Sc4AsTe2Se (space group P2/m)
functional: ML-r²SCAN+rVV10
total solar absorptance of an opaque surface: 58.7 %

NbRuSi2As2 (space group P4mm, No. 99)
functional: ML-DFT (r2SCAN)
total solar absorptance of an opaque surface: 52.4 %